Estimates for ideal, clean interfaces

estimated r2SCAN+rVV10 run on TiSi2(010) (Fddd)/Sr3Sn2O7(100) (remark: this method failed a lab check: work of separation) finished: separation work = 1.4 J/m^2
estimated r2SCAN+rVV10 run on Pm-3m Ti3AlC(100) on I4/mmm SrGa4(112) finished: separation work = 2.2 J/m^2
estimated r2SCAN+rVV10 run on InTe(100)/HoTl(100) finished: separation work = 2.1 J/m^2
estimated r2SCAN+rVV10 run on Yb(111)/Ca3GeO(110) (remark: this method failed a lab check: work of separation) finished: separation work = 1.3 J/m^2
estimated r2SCAN+rVV10 run on Mo(100)/BaS(100) (remark: this method failed a lab check: work of separation) finished: separation work = 1.4 J/m^2
estimated r2SCAN+rVV10 run on Pd7Se4(010)/Ni5Ge3(110) finished: separation work = 2.8 J/m^2
estimated r2SCAN+rVV10 run on Ta2B(001)/Y2C3(100) finished: separation work = 3.4 J/m^2
estimated r2SCAN+rVV10 run on Re(0001)/Mg(10-11) finished: separation work = 3 J/m^2
estimated r2SCAN+rVV10 run on YAg(100)/TmOI(001) (remark: this method failed a lab check: work of separation) finished: separation work = 1 J/m^2
estimated r2SCAN+rVV10 run on Ce(001)–molybdenum disilicide-type MoSi2(001) interface (remark: this method has passed no lab check, and failed one on pairs that react) finished: ideal work of separation (W_sep) = 3.4 J/m^2
estimated r2SCAN+rVV10 run on Nb3B2(110)/AuI(001) (remark: this method failed a lab check: work of separation) finished: separation work = 1.6 J/m^2
estimated r2SCAN+rVV10 run on Y(0001)–cubic perovskite-type SrVO3(110) interface (remark: this method has passed no lab check, and failed one on pairs that react) finished: ideal work of separation (W_sep) = 2.7 J/m^2
estimated r2SCAN+rVV10 run on HfN(100)/V3Sb(110) finished: separation work = 4.2 J/m^2
estimated r2SCAN+rVV10 run on F-43m NiMnSb(110) on P-6m2 MoP(0001) finished: separation work = 3.6 J/m^2
estimated r2SCAN+rVV10 run on Te2SO7(010)/TaVO5(100) finished: separation work = 0.1 J/m^2
estimated r2SCAN+rVV10 run on P4/mmm TiAlN2(001) [rock salt (100)] on I4/mcm CuAl2(101) finished: separation work = 1.8 J/m^2
estimated r2SCAN+rVV10 run on P6422 TaSi2(0001) on P63/mmc Nb2AlC(0001) finished: separation work = 5.2 J/m^2
estimated r2SCAN+rVV10 run on Hf3AlN(001)/Co2Si(101) finished: separation work = 4.5 J/m^2
estimated r2SCAN+rVV10 run on K2PtCl4(001)/GeAsSe(001) finished: separation work = 0.2 J/m^2
estimated r2SCAN+rVV10 run on I4/mcm Fe2B(001) on Pm-3n Nb3Sn(110) finished: separation work = 4.6 J/m^2
estimated r2SCAN+rVV10 run on MgF2(101)/ilmenite-type CaSnO3(0001) finished: separation work = 0.7 J/m^2
estimated r2SCAN+rVV10 run on BaSnF6(01-12)/YN(100) finished: separation work = 0.7 J/m^2
estimated r2SCAN+rVV10 run on Cu2ZnGeTe4(001)/Ba3TiS5(001) finished: separation work = 1.1 J/m^2
estimated r2SCAN+rVV10 run on La(001)–Al-terminated 211 MAX-type Nb2AlC(0001) interface (remark: this method has passed no lab check, and failed one on pairs that react) finished: ideal work of separation (W_sep) = 2.3 J/m^2